Estimates, from a fitted model

The ML-estimated Young's modulus of Zr₀.₀₂₇₅Ti₀.₅₂₂₅Ta₀.₄₄V₀.₀₁C is 514 gigapascals at ambient temperature.

The ML-estimated Young's modulus of BiGd₁₂Zn₅ is 66 gigapascals at ambient temperature.

The ML-estimated Young's modulus of Fm3̄m Ta₀.₁Nb₀.₉C₀.₈₈ is 525 gigapascals at ambient temperature.